These calculated values have been blurred a little, so none is exact.

The p-type barrier height for PdSb in contact with Ge(001) (remark: this method failed its lab check), according to approximate r²SCAN with HSE06 band edges, is -0.3 eV.
Applied to ZrIr2 in contact with InAs(001) (remark: this method failed its lab check), approximate r²SCAN with HSE06 band edges gives the p-type barrier height as about 1.10 eV.
For a NdCd(110) [Pm-3m]/Sr2PdO3(001) [Immm] stack (remark: this method failed a lab check: a barrier's change between two metals on one substrate; 4f levels left out), the p-type barrier height at the approximate r²SCAN+rVV10 with HSE06 band edges level of theory is about 2.3 eV.
The approximate r²SCAN+rVV10 with HSE06 band edges value of the p-type barrier height for a La(0001) [P63/mmc]/Li3N(10-10) [P6/mmm] stack (remark: this method failed a lab check: a barrier's change between two metals on one substrate) is 2.20 eV.
Note on a TiSi2(010) [Cmcm]/ZnP2(001) [P43212] stack (remark: this method failed a lab check: a barrier's change between two metals on one substrate): p-type barrier height with approximate r²SCAN+rVV10 with HSE06 band edges is about 1.49 eV.
